Nb-In-Ga compound Nb₃₉In₁₀Ga₅ (space group #202) by ML-r²SCAN -> K0 160 GPa
Ca3CdCl8 (space group R-3m) by ML-r2SCAN+rVV10 -> effective mass (holes) 2.4 m_0
amorphous Hf77Zr11B7Si5 oxide by ML-r2SCAN+rVV10 (remark: a learned potential made the glass) -> energy of formation ΔEf -3.6 eV atom⁻¹
amorphous Al₀.₄₁Lu₀.₄P₀.₁₉O₁.₆₉ by ML-r²SCAN (remark: a learned potential made the glass) -> static relative permittivity εr 10
TiPt8 on Si(111), with segregated Ti by ML-r2SCAN with HSE06 band edges (remark: this method failed a lab check) -> n-type SBH 0.7 eV
Ni-Pt compound Ni₅Pt₃ (space group #10) by ML-r²SCAN -> formation energy from the elements -0.1 eV atom⁻¹
Si₂SnGeO₈ (space group #121) by ML-r²SCAN -> high-frequency dielectric constant 3.3
ZrMoSb₃ (zirconium molybdenum antimonide) (space group #164) by ML-r²SCAN -> K0 83 GPa
amorphous Sb24Ge9Se67 by ML-r2SCAN+rVV10 (remark: a learned potential made the glass) -> energy of formation ΔEf -0.2 eV atom⁻¹
Pd₇AuGe₂ (palladium gold germanide) (space group #139), (0 0 1) surface plane by ML-r²SCAN -> work function 4.9 eV
Ag4Al7 (space group C2/m) by ML-r²SCAN -> elastic shear modulus 38 GPa
Ca₃C₃Se (space group #156), antisite Se on the C sublattice (Se_C) by ML-HSE06 (remark: further charges may be stable) -> (0/-1) thermodynamic transition level above the valence band edge 1.6 eV
Cu-Zn-In compound Cu₆ZnIn (space group #187) by ML-r²SCAN -> predicted energy gap 0.0 eV
strontium zinc tungstate (space group #14), vacant O site (Va_O) by ML-r2SCAN with HSE06 band edges (remark: further charges may be stable) -> (+1/0) thermodynamic transition level above the valence band edge 3.6 eV
P21/c MoO2(010) on P41212 TeO2(110) by ML-r2SCAN+rVV10 with HSE06 band edges (remark: this method failed a lab check) -> n-type SBH 2.6 eV
ScPd₃ in contact with GaN(101̄0) by ML-r²SCAN -> interface energy 0.8 J/m²